Estimates, from a fitted model

compound | ML-estimated energy gap [electron volts]
YbSmV2O8, 3.5
NaSnS$_6$, 2.2
Zn$_{0.71}$Cd$_{0.29}$O, 2.7
CrIn$_2$CoO$_6$, 1.8
rubidium trichloromanganate (RbMnCl$_3$), 5.4
ErTa$_2$BiO$_8$, 3.5
NaMnBO$_3$ (No. 2), 3.9
Sr$_{0.3}$Ca$_{0.7}$Ta$_2$Bi$_2$O$_9$ (No. 36), 4.1
Co2.85Ni0.15O4, 1.4
Li$_{0.75}$K$_{0.25}$Sb$_3$PbS$_6$, 1.6
Dy$_2$Te$_2$O$_7$ (No. 227), 3.5
Ga$_{0.69}$In$_{0.31}$As$_{0.173}$Sb$_{0.827}$, 0.49
Na$_2$Si$_2$Be$_3$S$_8$, 4.2
K2SnI5.47Br0.53, 1.4
Sn$_{0.86}$Zn$_{0.14}$Se, 0.9
Ta$_{0.97}$Hf$_{0.03}$Cl$_{1.02}$, 1.1